| compound | theory | remark | static dielectric constant ε_0 |
|---|---|---|---|
| amorphous Fe58Nb36Si6 oxide | ML-r2SCAN meta-GGA | a learned potential made the glass | 17.7 |
| amorphous 55.7SiO2–26.6Al2O3–17.7ZrO2 (mol%) | ML-r2SCAN meta-GGA | a learned potential made the glass | 7.15 |
| amorphous As57Ge19Te8Se16 | ML-r2SCAN meta-GGA | a learned potential made the glass | 16.4 |
| amorphous Hf36Zr27Al25Si12 oxynitride with 30% N | ML-r2SCAN meta-GGA | a learned potential made the glass | 18.3 |
| amorphous Hf0.69Si0.31O1.479N0.347 | ML-r2SCAN meta-GGA | a learned potential made the glass | 15.0 |
| amorphous Ta56Al44 oxide | ML-r2SCAN meta-GGA | a learned potential made the glass | 12.8 |
| amorphous Al35Si31Hf20Y14 oxide | ML-r2SCAN meta-GGA | a learned potential made the glass | 9.8 |
| amorphous 62Al2O3–38Ta2O5 (mol%) | ML-r2SCAN meta-GGA | a learned potential made the glass | 11.7 |
| amorphous Si27H46C27 at 2.078 g/cm³ | ML-r2SCAN meta-GGA | a learned potential made the glass | 6.37 |
| amorphous Ge17As10Ta38Se35 | ML-r2SCAN meta-GGA | a learned potential made the glass | 17.7 |
| amorphous Al0.64B0.36O0.644N0.571 | ML-r2SCAN meta-GGA | a learned potential made the glass | 8.0 |
| amorphous In0.58Al0.42O0.6N0.6 | ML-r2SCAN meta-GGA | a learned potential made the glass | 15.3 |
| amorphous 53TeO2–37SiO2–10TiO2 (mol%) | ML-r2SCAN meta-GGA | a learned potential made the glass | 12.7 |
| amorphous 45.6HfO2–14.6Y2O3–27.8ZrO2–12Al2O3 (mol%) | ML-r2SCAN meta-GGA | a learned potential made the glass | 18.5 |
| amorphous Nb42Fe28C30 at 2.741 g/cm³ | ML-r2SCAN meta-GGA | a learned potential made the glass | 16.5 |
| amorphous 23.5Al2O3–40.7SiO2–35.8HfO2 (mol%) | ML-r2SCAN meta-GGA | a learned potential made the glass | 9.0 |
| amorphous Sr72Mg28 oxynitride with 20% N | ML-r2SCAN meta-GGA | a learned potential made the glass | 14.8 |
| amorphous 90ZnO–10SnO2 (mol%) | ML-r2SCAN meta-GGA | a learned potential made the glass | 12.9 |
| amorphous Hf47Si28Zr25 oxide | ML-r2SCAN meta-GGA | a learned potential made the glass | 14.4 |
| amorphous 33.3HfO2–28.9WO3–26.7ZnO–11.1Ga2O3 (mol%) | ML-r2SCAN meta-GGA | a learned potential made the glass | 13.5 |
| amorphous Sb26Ga23Se51 | ML-r2SCAN meta-GGA | a learned potential made the glass | 20.7 |
| amorphous Co75Ge17Ti8 oxide | ML-r2SCAN meta-GGA | a learned potential made the glass | 13.0 |
| amorphous Y57Hf43 oxynitride with 47% N | ML-r2SCAN meta-GGA | a learned potential made the glass | 21.8 |
| amorphous Ge32Nb45Se11Te12 | ML-r2SCAN meta-GGA | a learned potential made the glass | 19.0 |